Estimates for ideal, clean interfaces

Formula; Theory; Remark; Result
RuAl(110) on AlF3(10−10) (rhombohedral trifluoride structure); estimated r²SCAN+rVV10; this method failed a lab check: a work of adhesion's change between two substrates; interface separation energy 0.98 J m⁻²
P-3m1 Ba3MgNb2O9(0001) on P-3m1 MgAl2C2(0001); estimated r²SCAN+rVV10; -; work of separation per unit area 1.56 J m⁻²
P6/mmm ThIr5(10-10) on P42/mnm RuO2(101); estimated r²SCAN+rVV10; -; work of separation per unit area 3.74 J m⁻²
F-43m ZnTe(110) on Pm-3m Na3OCl(100); estimated r²SCAN+rVV10; -; work of separation per unit area 0.47 J m⁻²
film of Pb(001) on andalusite-structured Al2SiO5(001); estimated r²SCAN+rVV10; this method failed a lab check: a work of adhesion's change between two substrates; interface separation energy 0.43 J m⁻²
V2C(010) (Pbcn)/TaO2(100) (P4_2/mnm); estimated r²SCAN+rVV10; -; work of separation per unit area 3.49 J m⁻²
AlSb(111)B (F-43m)/LaAsTe(001) (Pnma); estimated r²SCAN+rVV10; -; work of separation per unit area 1.25 J m⁻²
Mo(110) (Im-3m)/GaAs(100) (F-43m); estimated r²SCAN+rVV10; this method failed a lab check: work of separation; work of separation per unit area 3.23 J m⁻²
Xe(111) (Fm-3m)/MoO3(100) (Pnma); estimated r²SCAN+rVV10; -; work of separation per unit area 0.14 J m⁻²
Nb3Si2(100) (P4/mbm)/YbIn(110) (Pm-3m); estimated r²SCAN+rVV10; -; work of separation per unit area 2.49 J m⁻²
Pm-3m ScPt(110) on Pna21 BiInO3(100); estimated r²SCAN+rVV10; this method failed a lab check: work of separation; work of separation per unit area 2.43 J m⁻²
LaS(100) (Fm-3m)/Mo2B(211) (I4/mcm); estimated r²SCAN+rVV10; -; work of separation per unit area 2.18 J m⁻²
YSi2(11-20) (P6/mmm)/BaSiF6(11-20) (R-3m); estimated r²SCAN+rVV10; this method failed a lab check: work of separation; work of separation per unit area 0.41 J m⁻²
ZrH2(112) (I4/mmm)/SiO2(001) (P4_12_12); estimated r²SCAN+rVV10; this method failed a lab check: work of separation; work of separation per unit area 2.25 J m⁻²
Cr3C(001) (Pnma)/HfO2(101) (P4_2/nmc); estimated r²SCAN+rVV10; this method failed a lab check: work of separation; work of separation per unit area 2.59 J m⁻²
SrPd2(111) (Fd-3m)/SiS2(100) (Ibam); estimated r²SCAN+rVV10; this method failed a lab check: work of separation; work of separation per unit area 0.8 J m⁻²